Learned estimates of DFT results for real and hypothetical materials

Formula, Space group, Case, Functional, Remark, Result
Zn3GdAlO6, #148, temperature: 300 K, ML-r2SCAN, -, isotopically pure lattice thermal conductivity 6.0 W/(m K)
LaOBr(001) (matlockite type) with a Cu3Au(111) overlayer, -, -, ML-r2SCAN+rVV10 with HSE06 band edges, -, barrier height ΦBn 1.72 eV
WMo2Zn8, #113, -, ML-r2SCAN, -, plasma energy 3.05 eV
cubic ZnSe(100) on hexagonal V2AlC(0001), -, -, ML-r2SCAN+rVV10, this method failed a lab check, ideal work of separation 3.08 J m-2